rhombohedral MoS2 (0001) deposited on trigonal Cs2PtC2 (10-10) / ML-r²SCAN+rVV10 with HSE06 band edges / valence-band offset (MoS2 minus Cs2PtC2) -1.01 eV